Crystal & Space group & System & Functional & Remark & Result \\
\hline
In3Y2Zn & Pmm2 & - & ML-r2SCAN meta-GGA & - & predicted electronic band gap 0.0 eV \\
Lu2O3 & Ia-3 & (111) surface & ML-r2SCAN meta-GGA & - & surface energy γ 1.2 J/m2 \\
CrSe4 & I4/m & - & ML-r2SCAN meta-GGA & - & electrical resistivity at 300 K 89 micro-ohm cm \\
P63mc MoN(10-10) on Cmc21 ZrGeTe4(010) & - & - & ML-r2SCAN+rVV10 & this method failed a lab check & work of separation (WoS) 0.9 J/m2 \\
film of orthorhombic AgCu2PS4(010) on cubic Si(110), fit 2 & - & - & ML-r2SCAN+rVV10 & this method failed a lab check & work of separation (WoS) 1.2 J/m2 \\
film of rutile RuO2(100) on orthorhombic Zn2SnO4(001) [spinel (100)] & - & - & ML-r2SCAN+rVV10 & this method failed a lab check & work of separation (WoS) 1.2 J/m2 \\
Ga (elemental gallium) & Fm-3m & dilute limit of Ge doping & ML-r2SCAN meta-GGA & - & enthalpy of dissolution of the solute from its elemental form 0.6 eV \\
film of oP10-CrB4(001) on orthorhombic CuSbS2(001) & - & - & ML-r2SCAN+rVV10 & this method failed a lab check & work of separation (WoS) 1.7 J/m2 \\